Estimates, from a fitted model

Columns: ML-estimated lattice constant a [nm]; ML-estimated volume per atom [Å³]; ML-estimated thermal conductivity k [W/(m K)]
V3SnO6 (P63/mcm), 0.713 11.17 3.3
Cs2NaIrMg6N6 (Fm-3m), 0.740 15.68 2.7
tetragonal Ni₄SrNaP₄ (P4/mmm, #123), 0.4054 15.40 21
cubic Ti₅Na₄Te₁₂ (Fd3̄m, #227), 0.976 28.1 0.65